Re: ML-estimated band gap E_g of PrH7Mg2Ni
It's 1.69 eV.